Values estimated by a neural network for real and hypothetical materials (not simulated directly):

MnIn2O4F2 (P42/mnm, no. 136) | ML-r2SCAN+U | shear modulus: 63 GPa
CoRh2Zn8 (Immm, no. 71) | ML-DFT-r2SCAN | shear modulus: 46.0 GPa
NiInZrS3 (P-1, no. 2) | ML-r2SCAN+D4 | shear modulus: 21.7 GPa
Sc3Co2Al5 (P4/mbm, no. 127) | ML-DFT-r2SCAN | shear modulus: 70 GPa